At the ML-r²SCAN+rVV10 level, a-C-Al-Mg (40 at.% Al and 13 at.% Mg, balance C, ρ = 2.400 g/cm³) (remark: a learned potential made the glass) shows a formation energy per atom (E_form) of 0.12 eV/atom.